- Sc4FeGa3 in P4/mmm: ML-r²SCAN estimated band-gap energy 0.00 eV
- amorphous Bi25Se50Sb25: an ML model of a learned potential density (d) 5.45 g cm⁻³
- YHf3Al8Sb8Pd24 in Immm, no. 71: ML-r²SCAN estimated band-gap energy 0.00 eV
- Fe3AuPd2 in Cmmm: ML-r²SCAN estimated band-gap energy 0.00 eV
- Ca3InAs3 in Pnma, no. 62, (100) facet: ML-r2SCAN+rVV10 ionization energy 3.47 eV
- Ba2SrSeO6 in R-3, Ba vacancy: ML-HSE (remark: further charges may be stable) (−1/0) thermodynamic transition level above the valence band edge 0.71 eV
- Ba2Zr7O16 in R-3, no. 148, F_O defect, in the growth that favours it most: ML-r2SCAN with HSE06 band edges (remark: further charges may be stable) formation energy for EF in the middle of the band gap -1.33 eV
- La0.5Bi0.5Al0.75Sc0.25O3/KNbO3 heterojunction grown on CaTiO3(001): an ML model of a dielectric-dependent hybrid with spin–orbit coupling (remark: this method failed a lab check) valence band offset Ev(La0.5Bi0.5Al0.75Sc0.25O3) − Ev(KNbO3) 0.67 eV
- β-Al1.25In0.25Ga0.5O3/β-Al1.25In0.5Ga0.25O3 on β-Ga2O3(−201): an ML model of a dielectric-dependent hybrid with spin–orbit coupling (remark: this method failed a lab check) conduction band offset Ec(β-Al1.25In0.5Ga0.25O3) − Ec(β-Al1.25In0.25Ga0.5O3) -0.13 eV
- bilayer Ta2Te6I: ML-r2SCAN+rVV10 (remark: this method failed a lab check) separation work 0.319 J/m^2
- Li4OI2 in I4/mmm, no. 139: ML-HSE optical permittivity ε_opt 3.61
- Sc4CoPd in C2/c, no. 15, (201) facet: ML-r²SCAN work function Φ 3.24 eV
- (Li,Nb)Ox-inserted amorphous SiO2/HfO2 (inserted cations: 75% Li, 25% Nb): ML-r²SCAN (remark: a learned potential made the glass; this method failed a lab check; the HfO2 is largely crystalline) threshold voltage shift -0.805 V
- wolframite InNbO4, vanadium atom occupying a Nb lattice site: ML-DD-RSH-CAM (remark: further charges may be stable) (−1/0) thermodynamic transition level above the valence band edge 3.57 eV
- crystalline Hf3MoC4/a-HfSiO4, with 4.5 O/nm² at the interface: ML-r²SCAN (remark: a learned potential made the glass) unrelaxed work of adhesion 2.27 J/m^2
- Dy2Cu12Ga5 in R-3m, (11-20) surface: ML-RPBE RPBE-calculated adsorption energy E_ads for CO -1.33 eV